According to ML-HSE, PaLi2NaS4 (P2/m, monoclinic) has an estimated band gap of 2.59 eV.
According to ML-r2SCAN+D3, amorphous germanium-silicon-selenium (25 at.% Ge, 14 at.% Si and 61 at.% Se) (remark: a learned potential made the glass) has a formation energy of -0.26 eV/atom.
According to ML-r2SCAN+rVV10, the Bi2ZnBa (114) surface (I4/mmm, tetragonal) has a γ_surf of 0.61 J/m².
According to ML-r2SCAN with hybrid band edges, amorphous Sc0.9Zn0.1O1.45 on Ge (remark: a learned potential made the glass; this method failed a lab check) has an E_c(insulator) - E_c(semiconductor) of 2.58 eV.
According to ML-r2SCAN with HSE06's shift, amorphous Y-Hf-Si-B-O (cation ratio Y:Hf:Si:B = 69:11:11:9) (remark: a learned potential made the glass; this method failed a lab check) has an estimated optical band gap E_g from the Tauc plot of 5.65 eV.
At the ML-HSE06 with spin–orbit coupling level, AlGaSb (Al fraction 0.4375)/InGaAs (In fraction 0.5), pseudomorphic on GaAs0.375Sb0.625(110) (remark: this method failed a lab check) shows an E_c(second layer) - E_c(first layer) of -0.88 eV.
At the ML-r²SCAN level, PtRhV2 (Amm2, orthorhombic) shows a Drude plasma frequency of 3.16 eV.
According to ML-r2SCAN+U, VNbMgO6 (Cm, monoclinic) (at T = 300 K) has an isotope-pure lattice thermal conductivity (LTC) of 3.3 W m-1 K-1.
According to ML-r²SCAN, Cs3AlH6 (Fm-3m) has an electron effective mass m* of 0.46 m0.
At the ML-r2SCAN+rVV10 with HSE06 band edges level, CuAu (101) on top of LaScO3 (001) (orthorhombic perovskite structure) shows an E_c − E_F at the interface of 2.85 eV.
At the ML-HSE level, LiCuF3 (I4/mcm) shows an estimated band gap of 4.91 eV.
According to ML-HSE06 with spin-orbit coupling, Ag2GaIn3Ca2Sb6 (P2_1/m, monoclinic) has an estimated band gap of 0.08 eV.
According to ML-r2SCAN+rVV10, P4/mmm MnAl(001) on Fd-3m Si(110), fit 4 (remark: this method failed a lab check) has an ideal work of separation (W_sep) of 3.18 J/m².
At the ML-r²SCAN level, the NiScSi (101) surface (Pnma, orthorhombic) shows an electron work function of 3.32 eV.
According to ML-r²SCAN, NiAc2Sb4 (P-4m2, tetragonal) has a shear modulus G of 31.2 GPa.
According to ML-r2SCAN+U and PBEsol+U, WO2F (C2/c, monoclinic) has a total (electronic + ionic) dielectric constant of 24.2.
At the ML-r²SCAN level, the (110) surface of Zr8O3N (C2/m) shows an electron work function of 3.34 eV.
At the ML-r2SCAN+rVV10 level, AuBa2Sb (Fm-3m, cubic) (temperature: 300) shows a directionally averaged lattice thermal conductivity κ_l at room temperature for a monoisotopic composition (Peierls–Boltzmann equation, r2SCAN) of 0.88 W m-1 K-1.
At the ML model of a dielectric-dependent hybrid with spin–orbit coupling level, BiAl0.25Lu0.75O3/SrHfO3, pseudomorphic on SrHfO3(001) (remark: this method failed a lab check) shows an E_c(second layer) - E_c(first layer) of 1.75 eV.
According to ML-RPBE, the NbZr2N2 (11-20) surface (R-3m, rhombohedral) has a RPBE E_ad(CO) of -2.25 eV.
According to ML-r2SCAN+rVV10 with HSE06 band edges, rhombohedral CuInO2 (01-12) grown on TiO2 (100) (P4_2/mnm) has an E_v(film) - E_v(substrate) of 1.74 eV.
At the ML-r2SCAN+rVV10 with HSE06 band edges level, the 1L WSSe (S side down)/Ti2CCl2 interface (remark: this method failed a lab check) shows an E_c − E_F at the interface of 0.72 eV.
According to ML-r²SCAN, the (001) surface of CaC2 (I4/mmm) (from the bulk band edges) has an ionization potential of 6.16 eV.
At the ML-r2SCAN+rVV10 level, LaSm3Zn8F28 (R3) (remark: 4f levels left out) shows an estimated band gap of 5.58 eV.